Machine-learning estimates, not calculations

monoclinic TaS3(10-2) on top of tetragonal Sn(100) by estimated r2SCAN+rVV10 => work of separation 0.36 J/m²